Calculated results with some random noise added

- baddeleyite-type hafnia, tin-for-hafnium substitution complexed with a fluorine interstitial defect (Sn_Hf–F_i): approximate HSE (remark: Sn_Hf–F_i can rearrange into a lower defect; the host may rearrange around F_i(0); F_i can rearrange into a lower defect) pair binding energy (isolated defects minus complex) for neutral pair from neutral constituents -0.04 eV
- cubic Sc2O3 (Ia-3), Zr on Sc's site next to interstitial H: approximate HSE pair binding energy (isolated defects minus complex) for Fermi level in the middle of the gap -0.49 eV